{"formula": "Bi6ZnNa", "sg": "Amm2", "xc": "ML-r2SCAN, from the Fermi surface", "mean free-carrier plasma frequency ωpl [eV]": 5.08}